The ML-estimated average volume per atom of Te3Sb2O11 (P21/c) is 13.8 Å³ (room temperature).
Answer: the room-temperature ML-estimated longitudinal sound velocity of Cu3Bi2S2 is 2.84 km/s.
Rb4Nb21I is characterized by a room-temperature ML-estimated volume per atom of 22 Å³ per atom.
At room temperature the ML-estimated thermal conductivity of Al5La3O12 is approximately 3.91 W/(m K).
Furthermore, KMgBr3 [P63/mmc] exhibits an ML-estimated lattice constant c of 0.661 nm.
Rb3SnSbPtS7 has an ML-estimated band gap of approximately 2.14 eV.
Lab notebook, p. 12: CaNd2Bi2, ML-estimated compression modulus = 47.8 GPa
Using Mg0.9Mn0.1O2H2? Its ML-estimated second-order elastic constant C13 is 21.0 GPa.
The ML-estimated formation enthalpy of Be3SbN is close to -0.51 eV per atom.
Parameter used for V0.36Ti0.64 — ML-estimated elastic constant C44: 25.9 GPa
Does anyone have the ML-estimated elastic constant C11 of NiMoRh handy?
It's 428 GPa.
Input parameters for Ta0.48Nb0.52C: ML-estimated hardness = 14.8 gigapascals